# Predictions of a model fitted to DFT for materials that may not exist (not simulated directly)

compound  functional  remark  electron barrier [eV]
NbO/α-Ga2O3(11-20)  ML-r²SCAN with HSE06 band edges  this method failed a lab check  0.52
TiAl on Ge(111)  ML-r²SCAN with HSE06 band edges  this method failed a lab check  0.49
LaIr2/AlP(110)  ML-r²SCAN with HSE06 band edges  this method failed a lab check  0.67
Ba on β-Ga2O3(-201)  ML-r²SCAN with HSE06 band edges  this method failed a lab check  -0.35
Ru2Si/GaAs(100)  ML-r²SCAN with HSE06 band edges  this method failed a lab check  0.67
Pt5Ga3/AlGaSb2(001)  ML-r²SCAN with HSE06 band edges  this method failed a lab check  0.50
TiNi3 on InAs(110)  ML-r²SCAN with HSE06 band edges  this method failed a lab check  -0.49
Ta2Si on AlGaN2(000-1)  ML-r²SCAN with HSE06 band edges  this method failed a lab check  1.40
LaTe on O-terminated diamond(111)  ML-r²SCAN with HSE06 band edges  this method failed a lab check  3.86
Zr2Pd/Ga2AsSb(110)  ML-r²SCAN with HSE06 band edges  this method failed a lab check  0.04
Ta2Co/Si(111)  ML-r²SCAN with HSE06 band edges  this method failed a lab check  0.52
ErAs/β-Ga2O3(100)  ML-r²SCAN with HSE06 band edges  this method failed a lab check; 4f levels left out  0.30